Approximate values from a learned model:

ML-r²SCAN+rVV10 predicts that hexagonal WN(0001) on a tetragonal AlInAs2(100) [zincblende (110)] substrate (remark: this method failed a lab check) has a work of separation of 3.18 J/m².

ML-r²SCAN+rVV10 gives cubic Na2Se(111) on a tetragonal BaWO4(101) substrate (remark: this method failed a lab check) a work of separation of 0.61 J/m².

ML-r²SCAN+rVV10 predicts that hexagonal NiAs(10-11) on an orthorhombic Ca2SnO4(111) substrate (remark: this method failed a lab check) has a work of separation of 1.31 J/m².

ML-r²SCAN+rVV10 predicts that Fm-3m ThO2(110) on F-43m GaN(110) (remark: this method failed a lab check) has a work of separation of 1.52 J/m².

ML-r²SCAN+rVV10 predicts that W(110) [Im-3m] on a monoclinic TaAs2(10-1) substrate (remark: this method failed a lab check) has a work of separation of 3.12 J/m².

ML-r²SCAN+rVV10 gives cubic SrSe(100) on an orthorhombic Bi2SiO5(100) substrate (remark: this method failed a lab check) a work of separation of 0.96 J/m².

ML-r²SCAN+rVV10 predicts that hexagonal ZrTe(11-20) on a cubic InSb(100) substrate (remark: this method failed a lab check) has a work of separation of 1.28 J/m².

ML-r²SCAN+rVV10 gives tetragonal TiAl3(101) on a rhombohedral NaTmS2(0001) substrate (remark: this method failed a lab check) a work of separation of 0.49 J/m².